# Predictions of a model fitted to DFT (not simulated directly)

## Li4HfO4 (space group P42/n), Ta on Hf's site
ML-r2SCAN with HSE06 band edges results
remark: further charges may be stable
transition level above valence band (+1/0): 4.68 eV

## Ca impurity in Ni at T = 450 K
ML-r2SCAN results
free energy of segregation to grain boundaries: -1.64 eV